# Machine-learning estimates (not simulated directly)

ML-DFT-r2SCAN run on Tl2SiO4(CO3) [P-1, triclinic] finished: m_e* = 0.45 m_e
ML-r²SCAN+U run on Cu2SnMn3(VO4)6 [P1, triclinic] finished: m_e* = 9.4 m_e
ML-r²SCAN+rVV10 run on K2UNpS6 [P21/c, monoclinic] finished: m_e* = 7.3 m_e
ML-DFT-r2SCAN run on LaZnSbF8 [C2/c, monoclinic] finished: m_e* = 2.73 m_e
ML-DFT-r2SCAN run on SrAlGeH [P3m1, trigonal] finished: m_e* = 0.34 m_e
ML-r²SCAN+rVV10 run on Cs3Cu3Sb2S2F14 [P2/c, monoclinic] finished: m_e* = 6.0 m_e
ML-r²SCAN+U run on SrCuMn2O5 [Pnma, orthorhombic] finished: m_e* = 3.3 m_e
ML-DFT-r2SCAN run on Sc2MoO5 [C2/c, monoclinic] finished: m_e* = 3.3 m_e